Surrogate-model predictions

formula, case, functional, remark, result
m-HfO2, tantalum–copper defect pair (TaHf–CuHf), ML-DFT-HSE06, shallow levels aren't counted, (-1/-2) level relative to the valence band maximum 2.88 eV
4H-SiC, titanium–sodium defect pair (TiSi–NaSi), ML-estimated DFT-HSE06, -, binding energy of the complex (isolated defects minus complex) for (Na_Si–Ti_Si)⁺¹ formed from Na_Si⁺¹ + Ti_Si⁰ 0.13 eV